Estimates, from a fitted model

For each compound: ML-estimated static relative permittivity; ML-estimated enthalpy of formation from the elements [eV/atom]; ML-estimated band gap energy [eV]; ML-estimated volume per atom [Å³/atom]
PbTi0.65Hf0.35O3 (P4mm) is 297 -2.59 3.66 13.33
Sr2Ti13O22 is 24.0 -3.23 0.32 10.89
Li3Ta0.2As0.8B0.076O4.115 is 7.4 -2.28 5.39 10.49
NiY2S4 is 16.1 -1.80 1.30 20.1
NaSrVO4 is 10.0 -2.77 3.67 14.28
Eu2Si3ZnO10 is 9.1 -3.16 3.47 12.60
BaGeAl4O8 is 10.0 -3.16 5.37 14.04
KTaZnO4 is 11.3 -2.60 4.49 15.28
Sr2CuGe2O7 is 8.8 -2.33 2.98 14.81
Br2Eu is 7.9 -2.38 3.53 31.8
Bi0.5Y0.5PO4 is 16.7 -2.66 4.48 12.99
Pr2ScTaO7 (Fd-3m) is 26.9 -3.68 4.20 13.46
BaS3C is 9.4 -1.13 3.71 24.3
AlO4V is 8.3 -2.80 3.34 11.49
Na6DyB3O9 is 8.9 -2.59 5.16 12.03
In2GaN3 is 11.8 -0.28 1.47 13.96